Surrogate-model predictions

According to ML-predicted HSE06, Cl substituting for O as a nearest neighbour of the Zn_La substitutional defect in hexagonal La2O3 (remark: shallow levels aren't counted) has an energy of the +2/0 transition below the conduction band bottom of 4.53 eV.